Within ML-r2SCAN+rVV10 with HSE06 band edges, Sb(0001) on corundum-structured Al2O3(0001) is found to have a Schottky barrier Φ_n of 5.50 eV. Within ML-r2SCAN, La2Co2Ni (Immm) is found to have an incompressibility of 71 GPa. Within ML-RPBE, MgZn2Se3 (100) (Imm2) is found to have a H adsorption energy (RPBE) of 1.89 eV. aluminum silicon titanium oxynitride glass (Si/(Al+Si+Ti) = 0.43, Ti/(Al+Si+Ti) = 0.1, N/(N+O) = 0.26) was studied in an ML model of a learned potential, where its ρ equals 2.83 g/cm^3.